amorphous ZrO2–La2O3 (75.8 mol% ZrO2, 24.2 mol% La2O3)
functional: ML-r²SCAN+rVV10
remark: a learned potential made the glass
Young's modulus: 110 GPa

amorphous Ni56B44 oxynitride with 10% N
functional: ML-r²SCAN+rVV10
remark: a learned potential made the glass
Young's modulus: 80 GPa

amorphous Nb2O5–ZrO2 (90.5 mol% Nb2O5, 9.5 mol% ZrO2)
functional: ML-r²SCAN+rVV10
remark: a learned potential made the glass
Young's modulus: 66 GPa

amorphous In2O3–ZnO–WO3–Ga2O3 (43.9 mol% In2O3, 28.8 mol% ZnO, 19.7 mol% WO3, 7.6 mol% Ga2O3)
functional: ML-r²SCAN+rVV10
remark: a learned potential made the glass
Young's modulus: 96 GPa

amorphous Zn93H7 at 2.249 g/cm³
functional: ML-r²SCAN+rVV10
remark: a learned potential made the glass
Young's modulus: 81 GPa

amorphous Zr82N14Ti4 oxide
functional: ML-r²SCAN+rVV10
remark: a learned potential made the glass
Young's modulus: 133 GPa

amorphous HfO2–B2O3–Al2O3 (77.3 mol% HfO2, 20.9 mol% B2O3, 1.8 mol% Al2O3)
functional: ML-r²SCAN+rVV10
remark: a learned potential made the glass
Young's modulus: 120 GPa

non-crystalline Si0.52Ba0.48OxNy (N/(N+O) = 0.33)
functional: ML-r²SCAN+rVV10
remark: a learned potential made the glass
Young's modulus: 65 GPa

amorphous In2O3–GeO2–Ga2O3–SnO2 (31.4 mol% In2O3, 44.3 mol% GeO2, 11.4 mol% Ga2O3, 12.9 mol% SnO2)
functional: ML-r²SCAN+rVV10
remark: a learned potential made the glass
Young's modulus: 100 GPa

amorphous MgO–TeO2 (81 mol% MgO, 19 mol% TeO2)
functional: ML-r²SCAN+rVV10
remark: a learned potential made the glass
Young's modulus: 103 GPa

amorphous Si0.82Ta0.18O0.27N1.22
functional: ML-r²SCAN+rVV10
remark: a learned potential made the glass
Young's modulus: 200 GPa

amorphous Al48Si52 (at.%, mass density 2.161 g cm⁻³)
functional: ML-r²SCAN+rVV10
remark: a learned potential made the glass
Young's modulus: 99 GPa